ML-HSE06 + spin-orbit coupling gives the junction between HgCdS (31.25% Hg) and cadmium sulfide on a (110) GaSb substrate (remark: this method failed a lab check) a VBO (Hg0.3125Cd0.6875S − CdS) of 0.23 eV.
ML-r²SCAN with HSE06 band edges gives Ca_Na in Na2KRbTe2 (P4mm) (remark: further charges may be stable) a (1+/0) defect level above the top of the valence band of 2.84 eV.
ML-r2SCAN gives the (0001) facet of Ni4Mo3C5 (P-6m2) a surface formation energy of 2.13 J m⁻².
ML-r2SCAN predicts that Sc3CuO6 (Ia-3) has a formation energy per atom of -3.00 eV/atom.
ML-r2SCAN gives SnNiO3 (R-3) (remark: without LO-TO splitting) an ω_max(Γ) of 640 cm-1.
ML-r²SCAN+rVV10 predicts that amorphous Y79Sr21 oxide (remark: a learned potential made the glass) has an elastic modulus of 92 GPa.
ML-r²SCAN+rVV10 predicts that Ru2CoSe4 (P1) has a formation energy per atom of -0.35 eV/atom.
ML-r2SCAN gives YRh(BO3)2 (R32) (remark: without LO-TO splitting) an ω_max(Γ) of 1288 cm-1.
ML-r2SCAN gives tungsten-silicon-oxygen-hydrogen glass (31 at.% W, 44 at.% Si, 8 at.% O and 17 at.% H, ρ = 1.943 g/cm³) (remark: a learned potential made the glass) an ε(0) of 13.5.
ML-r²SCAN with HSE06 band edges gives Si_Sb in YSr2SbO6 (P21/c) (remark: further charges may be stable) a (0/1-) defect level above the top of the valence band of 1.66 eV.
ML-r2SCAN gives Mg4MnBi6Pd15Pb2 (P4/mmm) a predicted E_gap of 0.00 eV.
ML-r²SCAN with HSE06 band edges predicts that ScCu2Ga on cadmium telluride (001) (remark: this method failed a lab check) has an Ec − EF at the interface of 0.12 eV.
ML-r2SCAN predicts that the (101) facet of AsOF (P4/nmm) (from the bulk band edges) has a VBM depth below vacuum of 6.82 eV.
ML-r²SCAN+rVV10 gives the (10-11) facet of HfMgBr6 (R-3) a VBM depth below vacuum of 7.27 eV.
ML-r²SCAN with HSE06 band edges predicts that RhIn on indium phosphide (110) (remark: this method failed a lab check) has an Ec − EF at the interface of 0.39 eV.
ML-r2SCAN gives B4SiC4 (P63mc) (remark: without LO-TO splitting) an ω_max(Γ) of 1217 cm-1.
ML-r2SCAN gives Co and Si on each other's sites in CoBe4Si (F-43m) (charge: 0) an E_f (close antisite pair) of 1.65 eV.
ML-HSE06 + spin-orbit coupling predicts that the junction between InAlP (87.5% In) and In0.0625Ga0.9375As0.375Sb0.625 on a (001) GaSb substrate (remark: this method failed a lab check) has a CBO (In0.0625Ga0.9375As0.375Sb0.625 − In0.875Al0.125P) of -0.10 eV.
ML-HSE06 predicts that Si26.4Sc6.9La1.4O65.3 glass (remark: a learned potential made the glass) has a predicted Eg including tail states of 5.75 eV.
ML-r²SCAN with HSE06 band edges predicts that Mg_Ga in NbGaBa2O6 (Fm-3m) (in the growth regime where the defect forms most readily) (remark: further charges may be stable) has a formation energy (EF = Eg/2) of -0.64 eV.
ML-r²SCAN+rVV10 predicts that ErBr3 (Cmcm) has a bulk elastic modulus of 22.7 GPa.
ML-r2SCAN gives Al17.5Hf11.6Mg10.8O60.2 glass (remark: a learned potential made the glass) an ε(0) of 12.2.
ML-r²SCAN+rVV10 gives CaLiPbSnBi6 (P3m1) a formation energy per atom of -0.22 eV/atom.
ML-r²SCAN+rVV10 predicts that the (1-20) facet of Ga2Ra3Ba3B2P8 (P1) (from the bulk band edges) has a VBM depth below vacuum of 3.61 eV.
ML-r²SCAN+rVV10 with HSE06 band edges gives a nickel monosilicide (111) contact to barium orthoplumbate (112) (remark: this method failed a lab check) an Ec − EF at the interface of -0.15 eV.
ML-r²SCAN+rVV10 with HSE06 band edges gives a tantalum phosphide (001) contact to Al4SiC4 (10-10) (remark: this method failed a lab check) an Ec − EF at the interface of 0.61 eV.
ML-r²SCAN with hybrid band edges predicts that amorphous gallium oxide/germanium (remark: a learned potential made the glass; this method failed a lab check) has a conduction-edge offset (Ga2O3 relative to Ge) of 0.29 eV.
ML-r²SCAN and r²SCAN+rVV10 gives RaO (Pm-3m) a static k value of 49.3.
ML-r²SCAN+rVV10 predicts that Ni(111) on MoB2(01−12) (rhombohedral MoB2 structure) (remark: this method failed a lab check) has a reversible work per unit area to separate the interface into two free surfaces of 3.97 J m⁻².
ML-PBEsol predicts that IrZr2Si2 (Immm) has a formation energy per atom of -1.03 eV/atom.
ML-r2SCAN predicts that CuTi(BO3)2 (R-3) has a modulus of rigidity of 80 GPa.
ML-r2SCAN predicts that ScCuPdSn2 (I-4m2) has a predicted E_gap of 0.00 eV.